Estimated by a model fitted to DFT

Crystal & Space group & Case & Method & Remark & Result \\
\hline
θ-Al2O3 & C2/m & substitutional K on the Al sublattice next to a vacancy on the Al site & ML-estimated HSE06 & shallow levels aren't counted & E(-1/-2) − E_VBM 2.44 eV \\
wurtzite GaN & - & complex of substitutional P on the Ga sublattice and interstitial H & surrogate HSE06 & shallow levels aren't counted & (+3/+1) level measured from the valence band maximum 1.57 eV \\
SiC & P63mc & As atom at an interstitial site with charge 0, 4H & surrogate r2SCAN & - & long-range migration barrier 1.67 eV \\
InGaZnO4 & P2/m & Sn on Ga's site next to interstitial Be, an ordered alloy & ML-HSE06 & shallow levels aren't counted & +3/+1 level below the conduction band minimum 0.18 eV \\
orthorhombic Si2N2O & - & first-neighbour pair formed by the S-on-N substitution and the La_Si substitutional defect & ML-estimated HSE06 & - & binding energy (positive if they attract) (Fermi level at mid-gap) 1.36 eV \\
zinc monosulfide & #216 & interstitial vanadium diffusion, zinc-blende, 3+ charge state & surrogate r2SCAN meta-GGA & - & migration barrier 1.31 eV \\
zinc-blende CdTe & F-43m & B atom occupying a Cd site paired with Ti at a Cd site & estimated HSE06 & - & binding energy of the +3 complex -0.4 eV \\
β-Ga2O3 & - & Ga_i interstitial beside As on the O site & surrogate HSE06 & shallow levels aren't counted & transition level above valence band (+8/+6) 0.41 eV \\
BN & F-43m & Sr in place of one B atom next to a Ti_B substitution & ML-HSE06 & - & binding energy for E_F pinned at the valence band's top 0.4 eV \\
In2O3 & Ia-3 & +1 state of the interstitial Cr atom, bixbyite & surrogate HSE06 & - & kinetic barrier to long-range diffusion 0.82 eV \\
LaAlO3 & - & Ta_int carrying total charge +3, rhombohedral & ML-predicted r2SCAN & - & migration enthalpy 1.91 eV \\
monoclinic ZrO2 & - & complex of Ba replacing a Zr atom and a N atom at an interstitial site & estimated HSE06 & shallow levels aren't counted & -1/-3 level relative to the VBM 3.09 eV \\
2H-MoS2 & - & Ge_Mo-Ni_i pair & estimated HSE06 & - & binding energy (positive if they attract) (between neutral defects) 1.36 eV \\
ZnTe & F-43m & interstitially diffusing H in charge state -1, zinc-blende & ML-estimated r2SCAN & - & hopping barrier for long-range diffusion 0.87 eV \\
wurtzite BeO & P63mc & single Li interstitial directly beside one Ca atom in place of a host Be atom & surrogate HSE06 & - & reaction energy gain for Ca_Be(0) + Li_i(+1) → Ca_Be–Li_i(+1) 0.23 eV \\
CoSi2 & Fm-3m & Cr_Si bound to a nearest-neighbour Si vacancy, fluorite-type & ML-predicted r2SCAN & - & energy barrier for diffusion (excluding formation) 1.82 eV \\